Q: What does ML-r²SCAN give for CaOs₄Bi₄ (space group P4₂/n)?
A: The width of the hyperbolic region is 0.00 eV.